Machine-learning estimates, not calculations

Crystal; Symmetry; System; Method; Remark; Result
monoclinic HfO2; -; Ba on Hf's site next to Sr on Hf's site; estimated HSE06; shallow levels aren't counted; (-2/-4) level measured from the valence band maximum 2.27 eV
hexagonal GaN; -; complex of an interstitial K atom and one O atom in an interstitial position at nearest-neighbour separation; surrogate HSE06; shallow levels aren't counted; +1/-1 ionization level above the VBM 2.15 eV
β-Ga2O3; C2/m; 1NN complex of Cu at a site normally held by Ga with Li at a site normally held by Ga; ML-estimated HSE06; shallow levels aren't counted; location of ε(0/-1) above the valence band edge 1.68 eV
bixbyite In2O3; Ia-3; nearest-neighbor pair of a Sn atom occupying an In site and Fe at an In site; estimated HSE06; shallow levels aren't counted; transition level for +1/0 relative to the VBM 2.1 eV
InGaZnO4; P2/m; La atom occupying an In site paired with a N interstitial, an ordered alloy; ML-estimated HSE06; shallow levels aren't counted; ε(+2/+1) above the valence band maximum 1.01 eV
4H-SiC; -; Au_Si-Mg_Si complex; ML-HSE06; shallow levels aren't counted; transition level for +1/0 relative to the VBM 0.22 eV
α-Al2O3; R-3c; Li on the Al sublattice as a nearest neighbour of substitutional Li on the Al site; surrogate HSE06; shallow levels aren't counted; transition level above valence band (-3/-4) 3.07 eV
wurtzite AlN; -; substitutional C on the N sublattice next to substitutional Sn on the Al sublattice; surrogate HSE06; shallow levels aren't counted; thermodynamic +4/+1 level above the valence band 0.05 eV
2H-WSe2; -; Cl on Se's site next to Na on W's site; ML-HSE06; shallow levels aren't counted; transition level above valence band (-1/-2) 0.77 eV
α-quartz SiO2; -; nearest-neighbor pair of a N atom at an interstitial site and Sn substituting for Si; ML-estimated HSE06; shallow levels aren't counted; transition level above valence band (+2/+1) 0.79 eV
HfZrO4; Pc; Be_Zr-Zr_i complex, an ordered alloy; ML-predicted HSE06; shallow levels aren't counted; thermodynamic charge transition level (-1/-2) from the valence band 4.96 eV
monoclinic ZrO2; -; single Be interstitial immediately neighbouring one Fe atom in place of a host Zr atom; ML-HSE06; shallow levels aren't counted; transition level above valence band (+2/+1) 0.79 eV
bulk hexagonal BN; -; nearest-neighbour configuration of Mg substituting for B and a single Cl atom replacing N; estimated HSE06; shallow levels aren't counted; +2/+1 thermodynamic level (from VBM) 0.22 eV